These notes report only estimates from a machine-learned model of what the named methods would give, not calculations or measurements. Some random noise has been added.

Result for a Sc–Cr defect pair (Sc$_\text{i}$–Cr$_\text{i}$) in MgO (Fm$\bar{3}$m), ML-predicted DFT-HSE06 level, binding energy (positive if they attract) (between neutral defects): 4.5 eV.
Estimated interstitial detachment energy (cost of moving the added interstitial far from the cluster, all species neutral) for one platinum atom in an interstitial position attached to the vacancy-dopant cluster Sb3V in diamond cubic Si (ML-predicted DFT-HSE06): 2.4 eV.
Note on a layer of Pd(001) on a substrate of W2C(111) with oxygen at 5.1 atoms per nm² sandwiched between them (remark: not checked against measurements): relaxed separation work (lower of the values for leaving the impurity on the film or on the substrate) with ML-predicted DFT-r2SCAN is 1.9 J/m².
Property: work of separation after relaxation; system: a layer of Ir(001) on a substrate of corundum-structured Ga2O3(11-20) with an amount of oxygen equivalent to 0.45 ML sandwiched between them (remark: this method failed a lab check: a work of adhesion's change between two substrates); ML-predicted r2SCAN+rVV10 value: 1.6 J/m².
Method: ML-predicted r2SCAN+rVV10; property: relaxed work of separation (cost per unit area of detaching the film, with the impurity on the more favourable face); structure: TaN-ended Ta2N(10-11) covered first with boron at 1.00 monolayer coverage and then with Mo(110) (remark: this method has passed no lab check, and failed one on pairs that react); value: 4.0 J/m².
Applied to the indium-on-Si substitution at the plane of contact between NbC (rock salt) and SiGe(110) (remark: an idealized interface), ML-predicted DFT-r2SCAN gives the interface segregation energy (lowest-energy interface site minus semiconductor bulk site) as -0.75 eV.
When a pair made of a substitutional chlorine impurity at the carbon site and a chlorine interstitial defect in 4H-SiC (P63mc, hexagonal) is treated with ML-predicted DFT-HSE06, the binding energy (positive if they attract) (between neutral defects) is about 2.3 eV.
The ML-predicted DFT-HSE06 value of the pair binding energy (neutral defects, isolated defects minus complex) for the Re_Zr-Sr_Hf complex in ZrHfO4 (No. 7, an ordered alloy) is 2.07 eV.
Our ML-predicted DFT-HSE06 estimate of the pairing energy (neutral pair from neutral constituents, energy released on pairing) for the Au_i–P_O center in m-hafnia is 2.27 eV.
The value we adopt for the ML-predicted DFT-HSE06 complex binding energy for neutral defects (isolated defects minus complex) of interstitial Cl next to interstitial Li in rutile GeO2 (P42/mnm) is 2.4 eV.
Checked the ML-predicted DFT-r2SCAN relaxed work of adhesion for Nb2O5(111) covered first with 13.9 atoms of chromium per square nanometre and then with Os(0001) (remark: not checked against measurements) and got 2.7 J/m².
The ML-predicted DFT-HSE06 prediction for the E_bind for neutral defects (energy cost of separating the pair) of the (Pd(i) + Pt(i)) complex in indium phosphide is about 1.0 eV.
In the case of a nearest-neighbor Ge_Zn–Hfᵢ pair in B4 ZnO, the E_b for neutral pair from neutral constituents (positive means attraction) from ML-predicted DFT-HSE06 is 0.47 eV.
With ML-predicted r2SCAN+rVV10, the work of separation for an interface holding carbon impurities at 1.1e15 cm⁻² between Cu(111) and TiN(110) (remark: this method has passed no lab check, and failed one on pairs that react) is about 2.2 J/m².
Note that the ML-predicted DFT-HSE06 binding energy (positive if they attract) (between neutral defects) for the complex formed by Fe at the Si position and Cr at the Si position in zincblende Si₀.₅Ge₀.₅ (ordered alloy structure) is 0.6 eV.
As for the NiAl(110)/N-ended tungsten carbide-structured TaN(10-12) junction incorporating 8.0e14 oxygen atoms per square centimetre (remark: not checked against measurements), the work of separation after relaxation with ML-predicted DFT-r2SCAN comes out at 1.0 J/m².
For the binding energy E_b for neutral pair from neutral constituents (positive = bound) for a pair made of a substitutional Sr atom and a Pd interstitial in α-germanium, the ML-predicted DFT-HSE06 value is 2.2 eV.
In the case of the phosphorus-on-Si substitution at the Si(001) face beneath a layer of MoN (remark: an idealized interface), the best-site segregation energy (interface minus semiconductor interior) from ML-predicted DFT-r2SCAN is -1.2 eV.
